a-Hf0.7Ti0.3O1.45N0.36 in contact with 4H-SiC by ML-r2SCAN with hybrid band edges (remark: a learned potential made the glass; this method failed a lab check) -> electron barrier -0.20 eV
amorphous Si0.9Al0.1O1.95 on InP by ML-r2SCAN with hybrid band edges (remark: a learned potential made the glass; this method failed a lab check) -> electron barrier 4.44 eV